Surrogate-model predictions

crystal  functional  remark  work of separation W_sep [J/m^2]
Ni (001)/BaO (110)  ML-predicted r2SCAN+rVV10  this method failed a lab check: a work of adhesion's change between two substrates  1.44
AuZn (110) grown on Cs2Se3 (010)  ML-predicted r2SCAN+rVV10  this method failed a lab check: work of separation  0.52